Compound	Functional	Remark	Dens. [g cm⁻³]
glassy Fe0.6Co0.23Zr0.12B0.05	ML-r2SCAN	a learned potential made the glass	7.67
Hf0.86Sc0.14O1.93 glass	ML-r²SCAN+rVV10	a learned potential made the glass	8.86
Si0.77Sb0.23 glass	ML-r²SCAN+rVV10	a learned potential made the glass	3.99
S0.37Sn0.34Te0.29 glass	ML-r²SCAN+rVV10	a learned potential made the glass	4.96
amorphous Ge44Se34Te22	ML-r²SCAN+rVV10	a learned potential made the glass	4.98
Te0.51Zn0.49O1.51 glass	ML-r²SCAN+rVV10	a learned potential made the glass	5.55
Se0.56As0.25Te0.19 glass	ML-r²SCAN+rVV10	a learned potential made the glass	4.71
Zr0.83Y0.17O1.92 glass	ML-r²SCAN+rVV10	a learned potential made the glass	5.47
amorphous Ti63Si20B11P6	ML-r2SCAN	a learned potential made the glass	4.40
Y0.81Zr0.12Al0.07O1.56 glass	ML-r²SCAN+rVV10	a learned potential made the glass	5.06
Hf0.45Te0.28Zr0.22La0.05O1.97 glass	ML-r²SCAN+rVV10	a learned potential made the glass	7.03
Se0.52Sb0.33Ga0.15 glass	ML-r²SCAN+rVV10	a learned potential made the glass	5.20
As0.4Se0.31La0.16Sb0.13 glass	ML-r²SCAN+rVV10	a learned potential made the glass	5.40
melt-quenched amorphous B–Ge–O (19 at.% B, 17.5 at.% Ge and 63.5 at.% O)	ML-r²SCAN+rVV10	a learned potential made the glass	2.83
silicon aluminum oxynitride glass (Si0.59Al0.41O1.328N0.311)	ML-r²SCAN+rVV10	a learned potential made the glass	2.72
SnInZnOx glass (Sn:In:Zn = 42:30:28)	ML-r²SCAN+rVV10	a learned potential made the glass	6.51
Zn0.47Ti0.42Si0.11O1.53 glass	ML-r²SCAN+rVV10	a learned potential made the glass	4.42
glassy Fe0.52Mo0.48	ML-r2SCAN	a learned potential made the glass	9.06
a-Co-Al-Cr (12 at.% Al and 5 at.% Cr, balance Co)	ML-r2SCAN	a learned potential made the glass	8.00
B0.57Te0.43O1.71 glass	ML-r²SCAN+rVV10	a learned potential made the glass	4.06
Se0.49Ge0.31Si0.2 glass	ML-r²SCAN+rVV10	a learned potential made the glass	4.08
B0.76Y0.24Ox glass	ML-r²SCAN+rVV10	a learned potential made the glass	3.09
Te0.4Se0.37Sb0.23 glass	ML-r²SCAN+rVV10	a learned potential made the glass	5.46
Te0.55Se0.34Sb0.11 glass	ML-r²SCAN+rVV10	a learned potential made the glass	5.44